| Compound | Symmetry | Theory | Compression modulus [GPa] |
|---|---|---|---|
| Al3 Nb1 Zn2 | Cmmm | ML-DFT-r2SCAN | 121 |
| Ge4 S3 Se3 Te1 | Cc | ML-r2SCAN+rVV10 | 14.9 |
| BaCaTh3GeAs5 | P4/mmm | ML-r2SCAN+rVV10 | 73 |
| As2 Hg1 Ir2 | I4/mmm | ML-DFT-r2SCAN | 68 |
| Ge1 Sc2 | Fddd | ML-DFT-r2SCAN | 81 |
| As7 Hf5 O30 Pa1 | R-3 | ML-DFT-r2SCAN | 46.4 |
| Ca3 In2 Mg1 | P4/mmm | ML-DFT-r2SCAN | 33.0 |
| Cs1 Lu1 W4 | F-43m | ML-DFT-r2SCAN | 99 |